A fitted model's guesses for real and hypothetical materials (not simulated directly)

When Sr2Nb2O7 (100) in #36 is calculated with ML-r²SCAN, the tensile surface stress averaged over directions is 0.5 N/m.
When La2Fe2Sn2C (11-1) in #12 is calculated with ML-r²SCAN, the tensile surface stress averaged over directions is 0.4 N/m.
When ZrRu3Sb2 (0001) in #191 is calculated with ML-r²SCAN, the tensile surface stress averaged over directions is 2.0 N/m.
When YSc2InO (01-12) in #160 is calculated with ML-r²SCAN+rVV10, the tensile surface stress averaged over directions is 1.3 N/m.
When YbCu2 (001) in #74 is calculated with ML-r²SCAN, the tensile surface stress averaged over directions is 0.8 N/m.
We ran ML-r²SCAN+rVV10 on MgGa5Se6 (021) in #12 and found that its tensile surface stress averaged over directions is 0.5 N/m.
We ran ML-r²SCAN on Fe3N2 (0001) in #167 and found that its tensile surface stress averaged over directions is 0.4 N/m.
We ran ML-r²SCAN on ZnHf2Ir2 (210) in #127 and found that its tensile surface stress averaged over directions is 1.7 N/m.
We ran ML-r²SCAN on Li2B (10-10) in #164 and found that its tensile surface stress averaged over directions is 0.3 N/m.
When TbBi2O4Cl (114) in #123 is calculated with ML-r²SCAN, the tensile surface stress averaged over directions is 0.8 N/m.
We ran ML-r²SCAN+U on Ni3(AlO3)2 (001) in #58 and found that its tensile surface stress averaged over directions is -0.1 N/m.
We ran ML-r²SCAN on BiCuSe (100) in #198 and found that its tensile surface stress averaged over directions is 0.6 N/m.
We ran ML-r²SCAN+rVV10 on the (001) surface of Ta2Se in P4/nmm and found that its tensile surface stress averaged over directions is 0.2 N/m.
When CsSH (211) in #87 is calculated with ML-r²SCAN+rVV10, the tensile surface stress averaged over directions is 0.2 N/m.
We ran ML-r²SCAN on Zr8Al3 (010) in #2 and found that its tensile surface stress averaged over directions is 1.5 N/m.
When Ti8CoSb2 (10-1) in #12 is calculated with ML-r²SCAN, the tensile surface stress averaged over directions is 1.3 N/m.
When Pt2B (010) in #70 is calculated with ML-r²SCAN, the tensile surface stress averaged over directions is 2.4 N/m.
When Co2NiIr3 (131) in #65 is calculated with ML-r²SCAN, the tensile surface stress averaged over directions is 3.2 N/m.
When SrAlF5 (001) in #19 is calculated with ML-r²SCAN, the tensile surface stress averaged over directions is 0.6 N/m.
When the (11-22) surface of Sn6O in P-31c is calculated with ML-r²SCAN, the tensile surface stress averaged over directions is 0.3 N/m.
When V15CoC8 (001) in #8 is calculated with ML-r²SCAN, the tensile surface stress averaged over directions is 1.2 N/m.
When Hf3N4 (12-38) in #166 is calculated with ML-r²SCAN, the tensile surface stress averaged over directions is 2.3 N/m.
When MgMoO4 (20-1) in #12 is calculated with ML-r²SCAN, the tensile surface stress averaged over directions is 1.1 N/m.
When CaGe2 (111) in #227 is calculated with ML-r²SCAN, the tensile surface stress averaged over directions is 0.7 N/m.